ML-HSE06 gives the Ag₃TaI₂F₆ (100) surface (C2/m) (from the bulk band edges) an ionization potential of 6.7 eV.
ML-HSE06 + spin-orbit coupling predicts that the junction between InₓAl₁₋ₓAs (x = 0.0625) and In₀.₄₃₇₅Ga₀.₅₆₂₅As₀.₈₇₅P₀.₁₂₅, coherently strained to (001)-oriented In₀.₀₆₂₅Al₀.₉₃₇₅As (remark: this method failed a lab check) has an electron barrier from the first layer into the second of -0.5 eV.
ML-r2SCAN+rVV10 predicts that 1L GaS on a NbC(100) electrode has a unrelaxed work of separation of 0.6 J/m².
ML-r²SCAN predicts that a dilute La solute in Sb (Fm-3m) has a heat of solution from its element of -2.0 eV.